Neural-network predictions for possibly hypothetical materials (not first-principles results):

Q: What does ML-r²SCAN+rVV10 give for P-6m2 TaN(10-10) on R-3m KErTe2(10-11) (remark: this method failed a lab check)?
A: The work of separation is 0.4 J/m².

Task: estimate the ML-r²SCAN+rVV10 result for a film of monoclinic bismuth vanadate (010) on hafnium oxide (010) (Pbca) (remark: this method failed a lab check).
Answer: work of separation 2.5 J/m²

Q: What does ML-r²SCAN+rVV10 give for a film of triiron silicide (110) on molybdenum digermanide (001) (remark: this method failed a lab check)?
A: The work of separation is 3.7 J/m².

Task: estimate the ML-r²SCAN+rVV10 result for a film of germanium (111) on yttrium oxyfluoride (0001) (remark: this method failed a lab check).
Answer: work of separation 0.4 J/m²

Q: What does ML-r²SCAN+rVV10 give for a film of HfRu (110) on Sr3BiN (110) (remark: this method failed a lab check)?
A: The work of separation is 1.2 J/m².

Task: estimate the ML-r²SCAN+rVV10 result for a film of Pd3B (001) on barium germanate (001) (remark: this method failed a lab check).
Answer: work of separation 1.0 J/m²

Task: estimate the ML-r²SCAN+rVV10 result for a film of sodium oxide (110) on potassium zinc fluoride (110) (remark: this method failed a lab check).
Answer: work of separation 1.2 J/m²

Q: What does ML-r²SCAN+rVV10 give for R-3 CaPtF6(10-11) on I41/amd Sn(101) (remark: this method failed a lab check)?
A: The work of separation is 1.0 J/m².